Machine-learning estimates, not calculations

Within surrogate r2SCAN+rVV10, the Sr<sub>3</sub>SiO (100) [Pnma]/KZnF<sub>3</sub> (110) [Pm-3m] interface is found to have a work of separation (WoS) of 0.82 J/m^2. the Li<sub>3</sub>Sb (110) [Fm-3m]/Sr<sub>4</sub>P<sub>2</sub>O (001) [I4/mmm] interface was studied in surrogate r2SCAN+rVV10, where its work of separation (WoS) equals 0.71 J/m^2. Within surrogate r2SCAN+rVV10, the SrPd<sub>2</sub> (111) [Fd-3m]/VTc (111) [Pm-3m] interface is found to have a work of separation (WoS) of 2.5 J/m^2. Within surrogate r2SCAN+rVV10, the Ag (111) [Fm-3m]/LuNbO<sub>4</sub> (110) [C2/c] interface (remark: this method failed a lab check: work of separation) is found to have a work of separation (WoS) of 0.78 J/m^2. the Lu (10-10) [P6<sub>3</sub>/mmc]/Ag (110) [Fm-3m] interface was studied in surrogate r2SCAN+rVV10, where its work of separation (WoS) equals 2.59 J/m^2. Within surrogate r2SCAN+rVV10, P63/mmc Ti3SiC2(10-12) on I41/amd Mo2N(001) is found to have a work of separation (WoS) of 3.89 J/m^2. Within surrogate r2SCAN+rVV10, the Ni<sub>3</sub>Sn<sub>4</sub> (100) [C2/m]/NaErS<sub>2</sub> (10-14) [R-3m] interface (remark: this method failed a lab check: work of separation) is found to have a work of separation (WoS) of 1.25 J/m^2. the Ta<sub>3</sub>B<sub>2</sub> (100) [P4/mbm]/FeCo (110) [Pm-3m] interface was studied in surrogate r2SCAN+rVV10, where its work of separation (WoS) equals 4.97 J/m^2.